ML-HSE06 predicts that BaCd2Sn7Pd2O16 (space group R-3, No. 148) has a predicted electronic band gap of 1.8 eV.
ML-HSE06 predicts that Mn2(PO4)(OH) (space group P2_1/c, No. 14) has a predicted electronic band gap of 4.6 eV.
ML-HSE06 gives TaAg2HgAsPCl17 (space group P-1, No. 2) a predicted electronic band gap of 2.8 eV.
ML-HSE06 gives F26H30N8NiSb4 (space group P-1) a predicted electronic band gap of 5.0 eV.
ML-HSE06 predicts that Zr4Ti3Be4Cd12As8Rh (space group P1, No. 1) has a predicted electronic band gap of 0.0 eV.
ML-HSE06 gives Sc4As3S (space group Cmmm, No. 65) a predicted electronic band gap of 0.0 eV.
ML-HSE06 predicts that AgMgPd2F8 (space group P-1, No. 2) has a predicted electronic band gap of 0.6 eV.
ML-HSE06 predicts that SiOS (space group I2_12_12_1, No. 24) has a predicted electronic band gap of 5.0 eV.
ML-HSE06 gives SrHf3PtSe6O21 (space group P2_1/c, No. 14) a predicted electronic band gap of 4.1 eV.
ML-HSE06 predicts that ZnMnIn4S8 (space group Cm) has a predicted electronic band gap of 1.6 eV.
ML-HSE06 gives KMg4Ag7Te8 (space group P2_12_12, No. 18) a predicted electronic band gap of 1.4 eV.
ML-HSE06 predicts that Ca5Hf2Mg3Si4S14O6 (space group R-3) has a predicted electronic band gap of 3.6 eV.
ML-HSE06 predicts that Cs8HfHgCl14 (space group P1, No. 1) has a predicted electronic band gap of 4.3 eV.
ML-HSE06 predicts that K2Li4AsP (space group Pmm2, No. 25) has a predicted electronic band gap of 1.5 eV.
ML-HSE06 gives P13H10Cl4O4 (space group P-1, No. 2) a predicted electronic band gap of 3.2 eV.
ML-HSE06 gives VFePS3O3 (space group Pc, No. 7) a predicted electronic band gap of 1.9 eV.